Nb5Si3/3C-SiC (001) interface / ML-r²SCAN / specific interfacial energy: 2.41 J/m²
Mo (Im-3m), dilute Sn solute / ML-r²SCAN / solution energy relative to the elemental solute: 0.58 eV
RhAl (110) surface (#221) / ML-r²SCAN / work function Φ: 4.95 eV
Ni2In on AlAs(110) / ML-r²SCAN with HSE06 band edges (remark: this method failed a lab check) / φBn: 0.92 eV